Estimates for ideal, clean interfaces

## Li(110) on In2O3(11−20) (corundum structure)
ML-r²SCAN+rVV10 results
remark: this method failed a lab check: a work of adhesion's change between two substrates
interface separation energy: 2.9 J/m2

## Rh(111)/C-terminated WC(0001)
ML-r²SCAN+rVV10 results
remark: this method has passed no lab check, and failed one on pairs that react
interface separation energy: 5.6 J/m2

## Fm-3m DyH2(111) on F-43m BP(111)A
ML-r²SCAN+rVV10 results
remark: this method failed a lab check: work of separation
work of separation per unit area: 2.4 J/m2

## monoclinic TaON(100) deposited on tetragonal Cu2CdGeTe4(110)
ML-r²SCAN+rVV10 results
work of separation per unit area: 0.6 J/m2

## hexagonal Pm(0001) deposited on orthorhombic OsAs2(010)
ML-r²SCAN+rVV10 results
remark: this method failed a lab check: work of separation
work of separation per unit area: 3 J/m2

## orthorhombic BeO2H2(001) deposited on cubic CsHgF3(100)
ML-r²SCAN+rVV10 results
work of separation per unit area: 1.3 J/m2

## tetragonal Nb5Se4(100) deposited on trigonal SiO2(10-10)
ML-r²SCAN+rVV10 results
remark: this method failed a lab check: work of separation
work of separation per unit area: 1.1 J/m2

## orthorhombic TiSi(210) deposited on cubic Nb(100)
ML-r²SCAN+rVV10 results
work of separation per unit area: 3.5 J/m2

## cubic Li(110) deposited on hexagonal ZrB2(11-20)
ML-r²SCAN+rVV10 results
work of separation per unit area: 2.5 J/m2

## monoclinic Pd5B2(100) deposited on cubic Rb2O(111)
ML-r²SCAN+rVV10 results
remark: this method failed a lab check: work of separation
work of separation per unit area: 0.7 J/m2

## cubic Cr(110) deposited on cubic Li(110)
ML-r²SCAN+rVV10 results
work of separation per unit area: 2.2 J/m2

## Pnma TcP3(100) on P63mc ZnO(10-10)
ML-r²SCAN+rVV10 results
work of separation per unit area: 1.5 J/m2